Output of a DFT surrogate for real and hypothetical materials (not first-principles results).

hexagonal Ru17TiSe36 (P-6m2, No. 187) / ML-HSE06 / estimated E_gap 0.0 eV
monoclinic CsPCl4 (P21, No. 4), (010) surface / ML-r2SCAN / ionisation energy 6.4 eV
two-layer TaNi2S2 / ML-r2SCAN+rVV10 (remark: this method failed a lab check) / work of separation 0.38 J/m2
orthorhombic Pt2Zn4Al3Na3 (Imm2, No. 44), (130) surface / ML-r2SCAN+rVV10 / work function φ 3.4 eV